| formula | symmetry | system | method | remark | result |
|---|---|---|---|---|---|
| MgHgAlSe3 | C222_1 | point defect H_i | an ML model of the study of a defect (r2SCAN+rVV10, against HSE06's band edges) | further charges may be stable | defect formation enthalpy at mid-gap E_F under the growth conditions most favourable to the defect 1.31 eV |
| Sr2Tb2O5 | Cmcm | - | ML-HSE06 | without LO-TO splitting | highest phonon wavenumber at q = 0 (without LO–TO splitting) 595 cm⁻¹ |
| KTaO3 | R-3 | - | ML-r2SCANh | - | ε(0) 11.0 |
| V3Pd on AlGaN2(10-10) | - | - | ML-r2SCAN with HSE06 band edges | this method failed a lab check | n-SBH 1.60 eV |
| bilayer phosphorus | - | - | ML-r2SCAN+rVV10 | this method failed a lab check | work of adhesion 0.374 J/m^2 |
| Sm2S2Te | P42/mcm | at 300 K | ML-r2SCAN | - | lattice thermal conductivity κ_pure of isotopically pure material 2.93 W/m-K |
| KMnCl3·2H2O | P-1 | - | ML-HSE06 | - | high-frequency dielectric constant ε_∞ 2.54 |
| MgVZn4 | F-43m | - | ML-r2SCAN | - | shear modulus 63 GPa |